ML-DFT (r2SCAN) predicts that intermetallic La<sub>11</sub>Ga<sub>9</sub>FeRh<sub>5</sub> in Cmmm has a longitudinal sound speed of 3.80 km/s.

ML-DFT (r2SCAN) gives SrMn<sub>4</sub>In<sub>7</sub>Co<sub>2</sub>Ir<sub>2</sub> in I4/mmm a longitudinal sound speed of 4.07 km/s.

ML-DFT (r2SCAN) gives SnOSe in P2<sub>1</sub>3 a longitudinal sound speed of 4.35 km/s.

ML-DFT (r2SCAN) predicts that La2SbInO7 in Imma has a longitudinal sound speed of 6.39 km/s.

ML-DFT (r2SCAN) predicts that YCoGe3 in I4mm has a longitudinal sound speed of 5.04 km/s.

ML-r2SCAN+rVV10 gives ZrTeS2 in P21/m a longitudinal sound speed of 3.74 km/s.

ML-DFT (r2SCAN) predicts that Ni2HfZrS6 in P312 has a longitudinal sound speed of 4.97 km/s.

ML-DFT (r2SCAN) gives the strontium calcium tungsten oxide SrCa<sub>2</sub>WO<sub>6</sub> in R-3 a longitudinal sound speed of 5.85 km/s.

ML-DFT (r2SCAN) gives the scandium tin oxide Sc<sub>2</sub>Sn<sub>2</sub>O<sub>7</sub> in Fd-3m a longitudinal sound speed of 7.69 km/s.

ML-DFT (r2SCAN) predicts that intermetallic TiCr in P6<sub>3</sub>/mmc has a longitudinal sound speed of 6.10 km/s.

ML-DFT (r2SCAN) predicts that Pd9Au2Bi in P4/mmm has a longitudinal sound speed of 3.97 km/s.

ML-DFT (r2SCAN) predicts that intermetallic HfTiPd<sub>6</sub> in P4/mmm has a longitudinal sound speed of 5.24 km/s.

ML-DFT (r2SCAN) predicts that Co2RuIr3 in Cmmm has a longitudinal sound speed of 5.48 km/s.

ML-DFT (r2SCAN) gives the titanium tungsten niobium boride TiW<sub>2</sub>NbB<sub>4</sub> in Pmm2 a longitudinal sound speed of 7.55 km/s.

ML-DFT (r2SCAN) gives Na3PO4 in Pmn21 a longitudinal sound speed of 5.87 km/s.

ML-DFT (r2SCAN) gives Zr<sub>10</sub>Zn<sub>3</sub>Si<sub>5</sub>Ag<sub>2</sub>Pd<sub>20</sub> in Amm2 a longitudinal sound speed of 5.19 km/s.

ML-DFT (r2SCAN) predicts that monoclinic LaMg₄ZnB₄Ir₆ in C2/m has a longitudinal sound speed of 4.90 km/s.

ML-DFT (r2SCAN) predicts that intermetallic LiScAu<sub>6</sub> in P2/m has a longitudinal sound speed of 3.25 km/s.

ML-r2SCAN+rVV10 gives C12H19Cl3O2 in P21 a longitudinal sound speed of 3.42 km/s.

ML-r2SCAN+rVV10 predicts that orthorhombic Ba₂ScGaSe₅ in Cmc2₁, No. 36 has a longitudinal sound speed of 3.78 km/s.

ML-r2SCAN+rVV10 predicts that CaSb<sub>2</sub>S<sub>4</sub> in C2 has a longitudinal sound speed of 3.16 km/s.

ML-DFT (r2SCAN) gives intermetallic ErCrRu<sub>4</sub> in Pbam a longitudinal sound speed of 5.09 km/s.

ML-DFT (r2SCAN) predicts that intermetallic La<sub>6</sub>Mn<sub>13</sub>In in P-43m has a longitudinal sound speed of 3.69 km/s.

ML-r2SCAN+rVV10 gives LaMnP in P4/nmm a longitudinal sound speed of 4.52 km/s.

ML-DFT (r2SCAN) predicts that Ti6Nb6V3Mo18Ir2 in Pmm2 has a longitudinal sound speed of 5.99 km/s.

ML-DFT (r2SCAN) predicts that the strontium molybdenum carbide Sr<sub>2</sub>MoC<sub>2</sub> in P4<sub>2</sub>/mnm has a longitudinal sound speed of 4.98 km/s.

ML-DFT (r2SCAN) gives intermetallic ErZn in Pm-3m a longitudinal sound speed of 3.70 km/s.

ML-DFT (r2SCAN) gives Na<sub>2</sub>Mn<sub>39</sub>Ge<sub>5</sub>Rh<sub>9</sub> in R3m a longitudinal sound speed of 4.60 km/s.

ML-DFT (r2SCAN) predicts that intermetallic LaAu<sub>2</sub>ZnAl<sub>2</sub> in P-3m1 has a longitudinal sound speed of 3.94 km/s.

ML-DFT (r2SCAN) predicts that intermetallic YMg<sub>2</sub>Pt<sub>4</sub>Al in R-3m has a longitudinal sound speed of 3.86 km/s.

ML-DFT (r2SCAN) gives intermetallic CaGa<sub>2</sub>Ir<sub>3</sub> in P4/mmm a longitudinal sound speed of 4.44 km/s.

ML-DFT (r2SCAN) predicts that the scandium cobalt germanide Sc<sub>6</sub>CoGe<sub>2</sub> in P-62m has a longitudinal sound speed of 5.79 km/s.